According to ML-r²SCAN, Ca2Pt2Au (C2/c) has a second-order elastic constant C12 of 73 GPa.
At the ML-r²SCAN level, LiCa3Ni8O16 (P1) shows a second-order elastic constant C44 of 58.7 GPa.